ML-r2SCAN+rVV10 predicts that I-42d MgSiAs2(100) on R-3m SnSb2Te4(0001) (remark: this method failed a lab check) has an ideal work of separation (W_sep) of 0.38 J m⁻².
ML-r2SCAN+rVV10 gives a rhombohedral Al2O3(0001)/monoclinic TaSe3(001) junction (remark: this method failed a lab check) an ideal work of separation (W_sep) of 0.42 J m⁻².
ML-r2SCAN+rVV10 gives Fd-3m C(100) on Cmcm InPO4(010) (remark: this method failed a lab check) an ideal work of separation (W_sep) of 2.02 J m⁻².
ML-r2SCAN+rVV10 gives a cubic HfN(100)/bcc W(110) junction (remark: this method failed a lab check) an ideal work of separation (W_sep) of 3.44 J m⁻².
ML-r2SCAN+rVV10 gives a cubic Co2MnSi(110)/tetragonal Ga2Te5(101) junction (remark: this method failed a lab check) an ideal work of separation (W_sep) of 1.86 J m⁻².
ML-r2SCAN+rVV10 gives a cubic RbF(100)/rock-salt KF(100) junction (remark: this method failed a lab check) an ideal work of separation (W_sep) of 0.29 J m⁻².
ML-r2SCAN+rVV10 predicts that P-6m2 InSe(0001) on Fm-3m Cu(110), fit 2 (remark: this method failed a lab check) has an ideal work of separation (W_sep) of 0.93 J m⁻².
ML-r2SCAN+rVV10 predicts that P21/m PbTi3O7(001) on R-3m RbLuS2(0001) (remark: this method failed a lab check) has an ideal work of separation (W_sep) of 0.42 J m⁻².